Within ML-r2SCAN, Ti2RhZn in P4/mmm, tetragonal is found to have an unscreened Drude plasma energy of 4.21 eV.
Within ML-r2SCAN, Zn7Ag in P-1, triclinic is found to have an elastic constant C12 of 65 GPa.
TiPd4Cu3 in Cmmm, orthorhombic was studied in ML-r2SCAN, where its elastic constant C33 equals 229 GPa.
Within ML-r2SCAN, ZnFe2BPd2Pt in I4/mmm, tetragonal is found to have a mean phonon frequency of 201 1/cm.
Within ML-r2SCAN, Ca3Pd2Zn7 in P-31m, trigonal is found to have a width of the energy range where the principal components of Re ε differ in sign of 0.000 eV.
Mg3AlPd7Rh6 in I4/mmm, tetragonal was studied in ML-r2SCAN, where its VLT (10 nm film) equals 21.6 %.
Ga2BiSb in I-42d was studied in ML-r2SCAN, where its upper limit of the phonon spectrum equals 222 1/cm.
LaY2CuBiH7 in C2, monoclinic was studied in ML-r2SCAN, where its energy separation between the two highest valence bands equals 0.382 eV.